{"compound": "Ti3Sb/AlGaN2(0001) contact", "method": "ML-r²SCAN", "interfacial energy σ [J/m²]": -1.1}
{"compound": "V3B2 on AlGaAs2(110)", "method": "ML-r²SCAN", "interfacial energy σ [J/m²]": 1.6}
{"compound": "RhAs/SiGe(110) contact", "method": "ML-r²SCAN", "interfacial energy σ [J/m²]": 0.3}
{"compound": "Ru2B3/β-Ga2O3(100) contact", "method": "ML-r²SCAN", "interfacial energy σ [J/m²]": 1.0}
{"compound": "PdGe/AlSb(001) contact", "method": "ML-r²SCAN", "interfacial energy σ [J/m²]": 0.4}
{"compound": "LaZn4/CdSe(000-1) contact", "method": "ML-r²SCAN", "interfacial energy σ [J/m²]": -1.0}
{"compound": "VIr/AlP(001) contact", "method": "ML-r²SCAN", "interfacial energy σ [J/m²]": 1.1}
{"compound": "Ti3Pt/AlGaSb2(110) contact", "method": "ML-r²SCAN", "interfacial energy σ [J/m²]": 0.5}
{"compound": "ZrIr3/InGaP2(110) contact", "method": "ML-r²SCAN", "interfacial energy σ [J/m²]": 0.3}
{"compound": "Gd3Si5/diamond(110) contact", "method": "ML-r²SCAN", "interfacial energy σ [J/m²]": 3.7}
{"compound": "La on Cd2SeTe(001)", "method": "ML-r²SCAN", "interfacial energy σ [J/m²]": -3.8}
{"compound": "V3Sb/InGaP2(001) contact", "method": "ML-r²SCAN", "interfacial energy σ [J/m²]": 0.2}
{"compound": "RhSn2/InAlAs2(001) contact", "method": "ML-r²SCAN", "interfacial energy σ [J/m²]": 0.9}
{"compound": "RuZn3/Si(001) contact", "method": "ML-r²SCAN", "interfacial energy σ [J/m²]": 0.7}
{"compound": "MoPt2Si3 on AlAs(110)", "method": "ML-r²SCAN", "interfacial energy σ [J/m²]": 0.9}
{"compound": "Cu3Se2/InGaP2(001) contact", "method": "ML-r²SCAN", "interfacial energy σ [J/m²]": 0.2}